Estimated by a model fitted to DFT

Q: What does surrogate HSE06 give for the V_Al defect with substitutional B on the Al site as its nearest neighbour in α-Al2O3 (remark: shallow levels aren't counted)?
A: The -1/-2 level, VBM-referenced is 1.85 eV.

Q: What does estimated HSE06 give for an interstitial Be atom immediately neighbouring substitutional Ga on the Si site in 4H-SiC (remark: shallow levels aren't counted)?
A: The transition level above valence band (+1/-1) is 2.68 eV.

Task: estimate the surrogate HSE06 result for Si on the N sublattice next to the Li_i defect in h-BN (P63/mmc) (remark: shallow levels aren't counted).
Answer: transition level above valence band (+1/0) 1.63 eV

Task: estimate the ML-estimated HSE06 result for Sb at a Zr site next to an Y_Zr substitution in monoclinic ZrO2 (remark: shallow levels aren't counted).
Answer: ε(+1/0) referenced to the valence band edge 0.41 eV

Q: What does surrogate HSE06 give for the La vacancy and Ti occupying one La site side by side in hexagonal La2O3 (remark: shallow levels aren't counted)?
A: The ε(-2/-3) − E_V is 4.21 eV.

Task: estimate the surrogate HSE06 result for the Mg_Al-Na_Al complex in 2H-AlN (remark: shallow levels aren't counted).
Answer: transition level above valence band (-2/-3) 2.58 eV

Q: What does ML-estimated HSE06 give for the V_Ga-V_Ga pair in zinc-blende GaP (F-43m) (remark: shallow levels aren't counted)?
A: The -1/-2 level relative to the VBM is 0.88 eV.

Q: What does ML-estimated HSE06 give for a nearest-neighbor pair of a N atom at an interstitial site and substitutional Ca on the In sublattice in bixbyite In2O3 (remark: shallow levels aren't counted)?
A: The ε(0/-1) above the valence band maximum is 2.54 eV.